crystal  space group  system  functional  remark  result
non-crystalline gallium-arsenic-selenium-sulfur (18 at.% Ga, 8 at.% As, 59 at.% Se and 15 at.% S)  -  -  ML-r²SCAN+D3  a learned potential made the glass  formation energy -0.23 eV/atom
cubic AgInMgSc  F-43m, #216  -  ML-r2SCAN  -  shear modulus 33.1 GPa
monoclinic CoMgS2  P2_1/c, #14  -  ML-r²SCAN+rVV10  -  estimated band gap 1.04 eV
Cd2Ge2AsP3  C2  P vacancy  ML-HSE06  further charges may be stable  transition level above valence band (0/-1) 0.60 eV
Ni host with Ru solute at T = 700 K  -  -  ML-r2SCAN  -  free energy of segregation to grain boundaries -0.23 eV
non-crystalline germanium-antimony-tellurium-selenium (16 at.% Ge, 42 at.% Sb, 33 at.% Te and 9 at.% Se)  -  -  ML-r2SCAN  a learned potential made the glass  static dielectric constant 40.0
tetragonal BeF5Rb3  I4/mcm, #140  -  ML-r2SCAN  -  formation energy -3.22 eV per atom
amorphous Si48Hf28La16Ti8 oxide  -  -  ML-r²SCAN+rVV10  a learned potential made the glass  Young's modulus 85 GPa